Q: What does ML-DFT-r2SCAN give for La$_{3}$Ti$_{2}$NbO$_{11}$ (P31c)?
A: The hydrostatic bulk modulus is 141 GPa.

Q: What does ML-r2SCAN+rVV10 shifted to the HSE06 gap give for C$_{8}$H$_{10}$Cl$_{3}$SbTi (P-1)?
A: The onset of direct absorption at 10 per μm is 3.4 eV.

Q: What does ML-DFT-r2SCAN give for Sc2Ti2O5S2 (I4/mmm)?
A: The elastic constant (C33) is 210 GPa.

Q: What does ML-r2SCAN with HSE06 band edges give for lanthanum replacing strontium (La$_{\mathrm{Sr}}$) in Ba$_{3}$SrO$_{4}$ (Cmmm) (in the growth environment that most promotes this defect) (remark: further charges may be stable)?
A: The formation energy with Fermi level at valence band top (charge 0) is -0.1 eV.

Q: What does ML-DFT-r2SCAN give for Sm$_{2}$Cd$_{2}$O$_{5}$ (P2/m)?
A: The volume is 15 Å³/atom.

Q: What does ML-DFT-r2SCAN give for Ru$_{2}$AuAs (P4/mmm)?
A: The least unscreened plasma energy over polarisations is 4.4 eV.

Task: estimate the ML-r2SCAN with spin–orbit coupling result for RaCaSb2PbF16 (P-4m2).
Answer: r2SCAN gap with the coupling 5.1 eV

Q: What does ML-r2SCAN+rVV10 with HSE06 band edges give for V(110) on a La$_{2}$Pd$_{2}$O$_{5}$(110) substrate (remark: this method failed a lab check)?
A: The hole barrier is 2.0 eV.

Task: estimate the ML-DFT-r2SCAN result for Ag$_{2}$SnF$_{6}$ (P2$_{1}$/c).
Answer: distance to the next conduction band 2.0 eV

Q: What does ML-DFT-r2SCAN give for Sr$_{2}$Sb$_{5}$Zn$_{5}$ (Pmmm)?
A: The interband ε2 (1.25 eV) is 8.

Q: What does ML-r2SCAN+rVV10 with HSE06 band edges give for a cadmium-on-zinc antisite (Cd$_{\mathrm{Zn}}$) in CdZnSe$_{2}$ (Cm) (in the growth environment that most promotes this defect) (remark: further charges may be stable)?
A: The formation energy with Fermi level at valence band top (charge +1) is 0.4 eV.

Q: What does ML-DFT-r2SCAN give for Au3GaSn2 (P21/m)?
A: The wavelength (dip in reflectance) is 578 nm.

Q: What does ML-r2SCAN shifted to the HSE06 gap give for Sr3Sc3V4S8F11 (Cmc21)?
A: The refractive index at long wavelengths is 2.2.

Task: estimate the ML-DFT-r2SCAN result for Ca$_{2}$Cu$_{4}$Ge$_{3}$Sb (P-4m2).
Answer: lowest plasmon 14 eV

Task: estimate the ML-HSE06 with spin–orbit coupling result for the In$_{0.3125}$Al$_{0.6875}$As$_{0.1875}$P$_{0.8125}$/Zn$_{0.9375}$Mg$_{0.0625}$S$_{0.1875}$Se$_{0.8125}$ heterojunction on a (001) InAs substrate.
Answer: estimated second layer's gap 1.2 eV

Task: estimate the ML-DFT-r2SCAN result for La2ScCr6GaGe8 (Pbam).
Answer: interband ε2 (1 eV) 26